These calculated values have been blurred a little, so none is exact.

In the approximate HSE06 + spin-orbit coupling description of C for Si in plane 4 (site 1, with 4 Si as neighbours) at a contact of amorphous Ti0.50Si0.50 on Si, wide sample 5, the shift of the electron barrier is about -0.11 eV.
Entry for the As-on-Si substitution with 4 Ti and 4 Si neighbours in the film of the a-Ti0.33Si0.67-on-Si contact (site 12, sample 1): approximate HSE06 + spin-orbit coupling shift of the electron barrier = about -0.1 eV.
Within approximate r2SCAN (VASP, relaxed, spin orbit: False), the shift of the electron barrier for a-Ti0.33Si0.67/Si interface model 3 with In_Si in plane 2 (site 1, 4 Si in the first shell) comes to 0.14 eV.
In the case of Se for Si in the film (site 8, with 7 Ti and 2 Si as neighbours) at a contact of amorphous Ti0.50Si0.50 on Si, sample 11, the shift of the electron barrier from approximate r2SCAN (VASP, relaxed) is about 0.1 eV.
For In for Si in plane 2 (site 1, with 4 Si as neighbours) at a contact of amorphous Mo0.33Si0.67 on Si, sample 1, the approximate r2SCAN (VASP, relaxed) shift of the electron barrier is 0.2 eV.
Result for a-Ti0.33Si0.67/Si interface model 1 with S_Si in plane 2 (site 1, 4 Si in the first shell), approximate HSE06 + spin-orbit coupling level, shift of the electron barrier: about -0.48 eV.
We report the approximate r2SCAN (VASP, relaxed) shift of the electron barrier for P for Si in the film (site 1, with 1 Ni and 3 Si as neighbours) at a contact of amorphous Ni0.50Si0.50 on Si, sample 3 as -0.1 eV.
Q: What is the approximate r2SCAN (VASP, relaxed, spin orbit: False) shift of the electron barrier for the Sb-on-Si substitution with 3 Ti and 2 Si neighbours in the film of the a-Ti0.33Si0.67-on-Si contact (site 2, sample 3)? A: about -0.21 eV.
